# Output of a DFT surrogate for real and hypothetical materials

We ran ML-r2SCAN on TiCo$_2$Al$_3$ in P4/mmm, no. 123 and found that its lowest bare plasma energy over all polarisations is 2.87 eV. When Ti$_4$Al$_8$C$_6$S$_3$ in Cmcm, no. 63 is calculated with ML-r2SCAN, the lowest bare plasma energy over all polarisations is 0.59 eV. When SrAu$_4$Al in Cmmm, no. 65 is calculated with ML-r2SCAN, the lowest bare plasma energy over all polarisations is 5.29 eV. We ran ML-r2SCAN on Au$_6$InGa$_2$ in C2/c, no. 15 and found that its lowest bare plasma energy over all polarisations is 5.13 eV. We ran ML-r²SCAN+U on NiPtS$_2$ in R$\bar{3}$m, no. 166 and found that its lowest bare plasma energy over all polarisations is 2.54 eV. When TiAlZn$_6$Au$_3$ in Pmmm, no. 47 is calculated with ML-r2SCAN, the lowest bare plasma energy over all polarisations is 2.99 eV. When CaLa$_2$Si$_6$ in P6/mmm, no. 191 is calculated with ML-r2SCAN, the lowest bare plasma energy over all polarisations is 3.96 eV. We ran ML-r2SCAN on MoCoB in Pnma, no. 62 and found that its lowest bare plasma energy over all polarisations is 1.79 eV.